ML-r2SCAN+rVV10 gives a Sb(011̄2) contact to Bi₂Se₃ monolayer a unrelaxed work of separation of 0.3 J/m².